Machine-learning estimates, not calculations

We ran surrogate r²SCAN+rVV10 on Sr$_3$BiN(110) [Pm$\bar{3}$m] deposited on SrBi$_2$O$_4$(100) [C2/m] and found that its ideal work of separation is 0.54 J/m2.
We ran surrogate r²SCAN+rVV10 on ZnSiN$_2$(100) [Pna2$_1$] deposited on RuSb$_2$(010) [Pnnm] and found that its ideal work of separation is 1.46 J/m2.
When Fm-3m Cu(111) on Pm-3m NbIr3(111) is calculated with surrogate r²SCAN+rVV10, the ideal work of separation is 4.04 J/m2.
When the W$_5$Si$_3$(101) (W5Si3 structure)/Ni(001) interface is calculated with surrogate r²SCAN+rVV10 (remark: this method has passed no lab check, and failed one on pairs that react), the ideal work of separation is 4.62 J/m2.
When Fm-3m Co2FeAl(100) on I4/mmm SrO2(001) is calculated with surrogate r²SCAN+rVV10 (remark: this method failed a lab check: work of separation), the ideal work of separation is 3.34 J/m2.
When Cmcm Y3Ge4(001) on I4/mmm TiGa3(112) is calculated with surrogate r²SCAN+rVV10, the ideal work of separation is 2.06 J/m2.
We ran surrogate r²SCAN+rVV10 on Ibam SiSe2(010) on P213 ZrOS(100) and found that its ideal work of separation is 0.69 J/m2.
We ran surrogate r²SCAN+rVV10 on Pm-3m ZrRu(111) on I4/mmm WSi2(110) and found that its ideal work of separation is 4.85 J/m2.
We ran surrogate r²SCAN+rVV10 on NbAu$_2$(11$\bar{2}$0) [P6/mmm] deposited on Tc(0001) [P6$_3$/mmc] and found that its ideal work of separation is 4.39 J/m2.
We ran surrogate r²SCAN+rVV10 on Hf$_5$Te$_4$(110) [I4/m] deposited on Y$_2$C(10$\bar{1}$4) [R$\bar{3}$m] and found that its ideal work of separation is 2.08 J/m2.
When GeO$_2$(10$\bar{1}$1) [P3$_1$21] deposited on RuSb$_2$(101) [Pnnm] is calculated with surrogate r²SCAN+rVV10, the ideal work of separation is 1.79 J/m2.
When ZrC(100) [Fm$\bar{3}$m] deposited on BeSiN$_2$(100) [Pna2$_1$] is calculated with surrogate r²SCAN+rVV10 (remark: this method failed a lab check: work of separation), the ideal work of separation is 1.79 J/m2.